| Compound | Space group | Theory | High-frequency dielectric constant ε_∞ |
|---|---|---|---|
| HgZn₂S₃ | Cc | ML-r²SCANh | 5.94 |